{"compound": "Ga(010) on Mg-ended MgB2(0001) (aluminium diboride structure)", "method": "ML-r2SCAN+rVV10", "remark": "this method failed a lab check", "interfacial work of separation [J/m^2]": 2.01}